Estimated by a model fitted to DFT

Calculations on P63/mmc Ti(0001) grown on Fm-3m Au(100) with estimated r2SCAN+rVV10 yield a W_sep of 4.34 J m-2.
Calculations on Fm-3m Pb(110) on C2/c BiVO4(010) with estimated r2SCAN+rVV10 (remark: this method failed a lab check: work of separation) yield a W_sep of 0.62 J m-2.
With estimated r2SCAN+rVV10, we obtain for P63/mmc Hf2S(10-12) grown on Pa-3 PdSb2(100) a W_sep of 2.58 J m-2.
Calculations on P6/mmm YB2(10-10) on Fm-3m Co(111) with estimated r2SCAN+rVV10 yield a W_sep of 5.19 J m-2.
Calculations on Fm-3m La(111) grown on Cmcm ScGe(111) with estimated r2SCAN+rVV10 yield a W_sep of 2 J m-2.
Calculations on P-3m1 CaO2H2(0001) grown on Fm-3m Li2O(111) with estimated r2SCAN+rVV10 yield a W_sep of 0.5 J m-2.
With estimated r2SCAN+rVV10, we obtain for Fd-3m LiGa(100) grown on Pnma Nb2C(100) a W_sep of 2.92 J m-2.
Calculations on the RuO2(101)–V(110) interface with estimated r2SCAN+rVV10 (remark: this method has passed no lab check, and failed one on pairs that react) yield a W_sep of 5.8 J m-2.